Values estimated by a neural network for materials that may not exist (not calculations).

We ran ML-r²SCAN on La8In2CoTc2Ni (Pm) and found that its highest plasma frequency is 2.13 eV.